{"formula": "P-6m2 GaSe(0001) on F-43m CdSe(110), fit 2", "xc": "ML-r²SCAN+rVV10 with HSE06 band edges", "valence band offset (GaSe relative to CdSe) [eV]": 0.56}
{"formula": "Re(0001) on SiO2(0001) (quartz structure)", "xc": "ML-r²SCAN+rVV10 with HSE06 band edges", "barrier height Φ_Bn [eV]": 2.69}
{"formula": "cubic NbO", "sg": "Pm-3m", "case": "neutral O-site vacancy (V_O), O-rich", "xc": "ML-r2SCAN", "defect formation enthalpy ΔH_f [eV]": 5.81}
{"formula": "cubic CdRhLa4", "sg": "F-43m", "xc": "ML-r2SCAN", "rigidity modulus [GPa]": 17.0}
{"formula": "rhombohedral GaZn3Li2(10-11) surface", "sg": "R-3m", "xc": "ML-r2SCAN", "vacuum work function [eV]": 3.53}
{"formula": "CuAg/a-HfO2 interface", "xc": "ML-r2SCAN", "remark": "a learned potential made the glass", "W_sep (unrelaxed) [J m⁻²]": 0.70}
{"formula": "LaNbO4(22-1) on a MnPS3(001) substrate", "xc": "ML-r²SCAN+rVV10", "remark": "this method failed a lab check", "interfacial work of separation [J m⁻²]": 0.42}
{"formula": "tetragonal BeGeAs2", "sg": "I-42d", "xc": "ML-optB86b-vdW", "estimated bandgap [eV]": 0.62}
{"formula": "tetragonal Ir7Mo7Zr2S32", "sg": "I4/mmm", "xc": "ML-PBEsol", "intrinsic resistivity at 300 K [micro-ohm cm]": 114}
{"formula": "cubic YGe2Ga", "sg": "Fm-3m", "case": "neutral Y-site vacancy (V_Y), Y-rich", "xc": "ML-r2SCAN", "defect formation enthalpy ΔH_f [eV]": 2.57}
{"formula": "ZnGaMg4S8", "sg": "F-43m", "xc": "ML-r2SCAN", "formation energy from the elements [eV/atom]": -1.15}
{"formula": "orthorhombic Sr2BaSi2O7", "sg": "Pmn21", "case": "Sr-on-Si antisite defect (Sr_Si), in the growth regime where the defect forms most readily", "xc": "ML-r²SCAN with HSE06 band edges", "remark": "further charges may be stable", "formation energy ΔE_f with the Fermi level at the center of the bandgap [eV]": 3.17}
{"formula": "Hg0.125Zn0.6875Cd0.1875S/Ga0.625In0.375P interface on a (001) GaAs substrate", "xc": "ML-HSE06 with spin–orbit coupling", "remark": "this method failed a lab check", "valence band offset (Hg0.125Zn0.6875Cd0.1875S relative to In0.375Ga0.625P) [eV]": -0.81}
{"formula": "amorphous GeO2–HfO2–ZrO2 (40 mol% GeO2, 39 mol% HfO2, 21 mol% ZrO2)", "xc": "ML-r²SCAN+rVV10", "remark": "a learned potential made the glass", "density ρ [g/cm³]": 6.44}
{"formula": "Fe(110) on BiOCl(001) (matlockite structure)", "xc": "ML-r²SCAN+rVV10 with HSE06 band edges", "barrier height Φ_Bn [eV]": -0.15}
{"formula": "orthorhombic Tl4La5(100) surface", "sg": "Pnma", "xc": "ML-r²SCAN+rVV10", "vacuum work function [eV]": 2.98}